ML estimates for possibly hypothetical materials:

ML-r2SCAN, quasi-harmonic to first order gives CrAl5 in Cmmm a mean linear thermal expansion at 300 K by r2SCAN of 15.9 10⁻⁶/K.
ML-DFT-r2SCAN predicts that Ca2SiGeP4O16 in P-1 has a static dielectric constant of 8.7.
ML-DFT (LDA) predicts that MnV3Zn4Ir9 in Pm-3m has a formation energy of -0.33 eV per atom.
ML-r2SCAN and HSE06 gives Bi3BO6 in Cmc21 a static dielectric constant of 41.1.